Every entry in this file is a machine-learned estimate of what the listed functional would return, not a calculated or measured result. Some random noise has been added.

If surrogate HSE is used for the S_Si–F_Si center in zinc-blende Si0.5Ge0.5 (ordered alloy), the resulting binding energy (neutral defects, positive = bound) is 1.2 eV.
Method: surrogate r²SCAN; property: relaxed separation work; structure: Ag (001) on rutile-type MgF₂ (110) with a sheet density of 4.0e14 carbon atoms per cm² trapped beneath the film (remark: not checked against measurements); value: 0.1 J/m².
Surrogate r²SCAN interfacial segregation energy (energy at the preferred interface site, taking the semiconductor interior as zero) for an extra carbon atom between lattice sites at the La₂O₃/Si (001) interface (remark: an idealized interface; a learned potential made the glass): -1.0 eV.
The value we adopt for the surrogate HSE binding energy Eb (neutral pair from neutral constituents, positive = bound) of a pair made of Au at an interstitial site and Sr substituting for Ca (Au_i–Sr_Ca) in fluorite CaF2 is 0.86 eV.
With surrogate r²SCAN, the energy of segregation (dopant at the optimal interface site minus dopant in the semiconductor) for an extra lithium atom between lattice sites where K meets SiGe (110) (remark: an idealized interface) is -0.94 eV.
If you need the best-site segregation energy for antimony at a site normally held by Si at the buried interface of PdSn₄-covered Si (110) (remark: an idealized interface), surrogate r²SCAN gives about -1.0 eV.
Evaluating the binding energy E_b for neutral defects (energy released on pairing) for a pair made of chromium at an interstitial site and rhenium at the silicon position in zinc-blende SiGe (atomically ordered alloy) with surrogate HSE gives 2.6 eV.
Surrogate HSE | a vacancy of Al next to Cr on Al's site in zinc-blende AlAs (F-43m) | complex binding energy (neutral defects, positive = bound) | 1.24 eV
The short answer is that the surrogate r²SCAN relaxed interfacial work of separation for a film of Pb (111) on molybdenum disilicide-type MoSi₂ (001) with fluorine at 1.56 monolayer coverage at the interface (remark: not checked against measurements) is 0.3 J/m².
Question: For one chromium atom in an interstitial position at the interface of Si (110) with an overlayer of ErSb (remark: an idealized interface), what is the segregation energy per dopant atom in surrogate r²SCAN? Answer: -1.51 eV.
The surrogate r²SCAN data give the relaxed interfacial work of separation for Bi (0001)/MnP-type NiSi (011) with an amount of titanium equivalent to 1.86 ML between film and substrate (remark: not checked against measurements) as 2.1 J/m².
